ML estimates (not calculations):

Y₂GdOsO₆ (#14); ML-r2SCAN meta-GGA; electron effective mass 7.9 electron masses
K₃TlNbO₃F₃ (#107); ML-r²SCAN+rVV10; electron effective mass 0.77 electron masses
Ag₃Li₃Al₂F₁₂ (#230); ML-r2SCAN meta-GGA; electron effective mass 0.61 electron masses
Li4Y3BiSe8 (R-3m); ML-r2SCAN meta-GGA; electron effective mass 0.55 electron masses
Cs2K2OI2 (I4/mmm); ML-r²SCAN+rVV10; electron effective mass 0.38 electron masses
CeMoO₄Cl (#12); ML-HSE06 with spin-orbit coupling where it matters; electron effective mass 2.12 electron masses
Ca₃P₆O₆N₈ (#147); ML-r2SCAN meta-GGA; electron effective mass 1.09 electron masses
Cs₄GeBr₆ (#167); ML-r²SCAN+rVV10; electron effective mass 1.96 electron masses
RbAuPSe2S (C2/m); ML-r²SCAN+rVV10; electron effective mass 0.37 electron masses
CsTlZnInCl₅ (#146); ML-r²SCAN+rVV10; electron effective mass 1.02 electron masses
Y₂AsPO₈ (#101); ML-r2SCAN meta-GGA; electron effective mass 0.71 electron masses
B₃AsSe₂ (#156); ML-r²SCAN+rVV10; electron effective mass 0.36 electron masses
InSi3N5 (P21); ML-r2SCAN meta-GGA; electron effective mass 0.44 electron masses
LiSr₄SbS₃ (#194); ML-r²SCAN, without spin-orbit coupling, over all directions; electron effective mass 0.50 electron masses
C5H7N2O3PHf (P21/c); ML-r²SCAN+rVV10; electron effective mass 5.1 electron masses
LaYAg₂O₂S₂ (#46); ML-r2SCAN meta-GGA; electron effective mass 0.38 electron masses